PdSe$_{2}$(001)/Sr$_{2}$PdO$_{3}$(001) stack / ML-r2SCAN+rVV10 with HSE06 band edges / conduction-band edge of PdSe$_{2}$ above that of Sr$_{2}$PdO$_{3}$ -0.85 eV
SnF$_{4}$(001)/GaAs(110) stack / ML-r2SCAN+rVV10 with HSE06 band edges / conduction-band edge of SnF$_{4}$ above that of GaAs -1.20 eV
BaMg$_{2}$Bi$_{2}$(10-11)/Rb$_{3}$N(10-11) (P6$_{3}$/mmc) stack, fit 3 / ML-r2SCAN+rVV10 with HSE06 band edges / conduction-band edge of BaMg$_{2}$Bi$_{2}$ above that of Rb$_{3}$N 0.37 eV
Cmce BaSiN2(010) on R-3 MgPdF6(01-12) / ML-r2SCAN+rVV10 with HSE06 band edges / conduction-band edge of BaSiN$_{2}$ above that of MgPdF$_{6}$ 2.81 eV
AlGaN$_{2}$(100) [wurtzite (11-20)]/Si$_{2}$N$_{2}$O(100) stack, fit 4 / ML-r2SCAN+rVV10 with HSE06 band edges / conduction-band edge of AlGaN$_{2}$ above that of Si$_{2}$N$_{2}$O -1.73 eV
KMgH$_{3}$(110)/SnSb$_{2}$Te$_{4}$(0001) stack / ML-r2SCAN+rVV10 with HSE06 band edges / conduction-band edge of KMgH$_{3}$ above that of SnSb$_{2}$Te$_{4}$ 1.93 eV
BaGeF$_{6}$(10-10)/Cu$_{2}$ZnSnS$_{4}$(001) stack / ML-r2SCAN+rVV10 with HSE06 band edges / conduction-band edge of BaGeF$_{6}$ above that of Cu$_{2}$ZnSnS$_{4}$ 1.50 eV
SrTiN$_{2}$(001)/Cs$_{2}$PtC$_{2}$(10-10) stack / ML-r2SCAN+rVV10 with HSE06 band edges / conduction-band edge of SrTiN$_{2}$ above that of Cs$_{2}$PtC$_{2}$ -0.01 eV
BaF$_{2}$(110)/cubic TlI(110) stack / ML-r2SCAN+rVV10 with HSE06 band edges / conduction-band edge of BaF$_{2}$ above that of TlI 3.35 eV
P21/c Ag2SiS3(001) on Fd-3m Lu2Ti2O7(110) / ML-r2SCAN+rVV10 with HSE06 band edges / conduction-band edge of Ag$_{2}$SiS$_{3}$ above that of Lu$_{2}$Ti$_{2}$O$_{7}$ -0.05 eV
CuRhO$_{2}$(10-14)/TiCoSb(110) stack / ML-r2SCAN+rVV10 with HSE06 band edges / conduction-band edge of CuRhO$_{2}$ above that of TiCoSb 0.36 eV
Cmce KO(010) on Fm-3m TbN(100) / ML-r2SCAN+rVV10 with HSE06 band edges (remark: 4f levels left out) / conduction-band edge of KO above that of TbN 1.57 eV